ML estimates

formula  space group  case  functional  remark  result
trigonal CaMg₂Bi₂(0001)/cubic CaSe(100)  -  -  ML-r2SCAN+rVV10  this method failed a lab check  work of interfacial separation 0.7 J/m²
MgCo₂Be₈Si  P3m1, No. 156  neutral Si monovacancy (VSi), Si-rich  ML-r2SCAN  -  defect formation energy 2.5 eV
Cu(111)/monolayer HfSe₂ junction  -  -  ML-r2SCAN+rVV10 with HSE06 band edges  this method failed a lab check  Schottky barrier Φn 0.2 eV
Cu₂NiAu  Cmmm, No. 65  Cu_Au–Au_Cu double antisite, charge: 0  ML-r2SCAN  -  energy cost of swapping two nearby atoms 0.0 eV